Estimates from a network trained on simulations for possibly hypothetical materials (not calculations)

Co with S in solid solution (500 K) | ML-r2SCAN meta-GGA | ΔG_seg (bulk → GB) -1.08 eV